Machine-learning estimates, not calculations

| crystal | space group | case | theory | charge-conserving binding energy for B_Hf(+1) + Si_Zr(+1) → B_Hf–Si_Zr(+2) [eV] |
|---|---|---|---|---|
| HfZrO4 | Pc | complex of a single Si atom replacing Zr and B on the Hf sublattice at nearest-neighbour separation, an ordered alloy | surrogate HSE06 | 0.98 |